# A fitted model's guesses (not first-principles results)

Cs$_{2}$Li$_{2}$PuTe$_{4}$ (C2/m, #12) / ML-r²SCAN+rVV10 / electron effective mass 7.0 m_0
SrCuScTeS$_{2}$ (Cmcm, #63) / ML-r²SCAN+rVV10 / electron effective mass 0.87 m_0